Machine-learning estimates for materials that may not exist (not simulated directly)

1. film of cubic gallium nitride (110) on xenon(110): ML-r2SCAN+rVV10 with HSE06 band edges valence-band offset (GaN minus Xe) 1.92 eV
2. W(Mg) alloy at 500 K: ML-DFT (r2SCAN) GB segregation free energy -0.80 eV
3. NaBaCoF6 (011) (P2_12_12_1, orthorhombic): ML-r2SCAN+U valence band maximum below the vacuum level 7.04 eV
4. Hg3MgSe4 (Pmn21): ML-r2SCAN+rVV10 (remark: without LO-TO splitting) highest phonon wavenumber at q = 0 (without LO–TO splitting) 282 cm⁻¹
5. Cu3NbSe2S2 (Cmm2, orthorhombic), bromine-for-sulfur substitution (Br_S): ML-r2SCAN+rVV10 with HSE06 band edges (remark: further charges may be stable) E(0/1-) - E_VBM 2.24 eV
6. BaGeN2 (Fddd): ML-DFT-PBEsol shear modulus G 33.7 GPa
7. Pt2CoAl (102) (P4/mmm, tetragonal): ML-DFT (r2SCAN) surface formation energy 1.88 J m⁻²
8. single-layer zirconium diselenide contacted by indium(101): ML-r2SCAN+rVV10 unrelaxed separation energy per unit area 0.55 J m⁻²
9. glassy In18Ge22Si24Te36: ML-r2SCAN with HSE06's shift (remark: a learned potential made the glass; this method failed a lab check) estimated Eg (Tauc) 0.47 eV
10. BaSr4PbN4 (P4_2/mbc, tetragonal): ML-DFT (r2SCAN) direction-averaged phonon thermal conductivity of the isotopically pure crystal at 300 K from the Boltzmann transport equation with r2SCAN 1.92 W/mK
11. MgSc2HfTe6 (P-31c): ML-r2SCAN and r2SCAN+rVV10 high-frequency relative permittivity 11.2
12. C7H12Cl2O (P-1, triclinic), single Cl ↔ C site swap, charge: 0: ML-DFT (r2SCAN) ΔE for site exchange of a nearby atom pair 2.94 eV
13. glassy (La2O3)0.57(P2O5)0.43: ML-r2SCAN with HSE06's shift (remark: a learned potential made the glass; this method failed a lab check) estimated Eg (Tauc) 6.26 eV
14. glassy (GeO2)0.837(Y2O3)0.163: ML-r2SCAN+rVV10 (remark: a learned potential made the glass) ρ 4.57 g/cm3
15. Zn3Sb in contact with hafnium oxide, with 2 interfacial O atoms per nm²: ML-DFT (r2SCAN) (remark: a learned potential made the glass) unrelaxed interfacial separation energy per unit area 1.89 J m⁻²
16. LiTh9ZnH4Br4N13 (Pna2_1, orthorhombic): ML-DFT (r2SCAN) high-frequency relative permittivity 5.84
17. CuPt4CO4 (R-3m): ML-DFT (r2SCAN) enthalpy of formation -0.39 eV per atom
18. sumanene (C21H12), (01-15) surface: ML-r2SCAN+rVV10 valence band maximum below the vacuum level 5.59 eV
19. Na(110) on TiO2(101) (rutile structure): ML-r2SCAN+rVV10 with HSE06 band edges electron injection barrier 0.20 eV
20. amorphous Hf69Ta31 oxynitride with 28% N: ML-r2SCAN+rVV10 (remark: a learned potential made the glass) ρ 9.59 g/cm3
21. Ca4YPt5 (P4/mmm, tetragonal): ML-DFT (r2SCAN) enthalpy of formation -1.01 eV per atom
22. Cs3GeSe3 (C2/c): ML-r2SCAN+rVV10 (remark: without LO-TO splitting) highest phonon wavenumber at q = 0 (without LO–TO splitting) 285 cm⁻¹
23. KTa0.5Nb0.5O3/NaTaO3 on SrHfO3(001): an ML model of a dielectric-dependent hybrid+SOC (remark: this method failed a lab check) valence-band offset (KTa0.5Nb0.5O3 minus NaTaO3) 0.15 eV
24. Y7ThN8 (Fm-3m): ML-DFT-PBEsol shear modulus G 121 GPa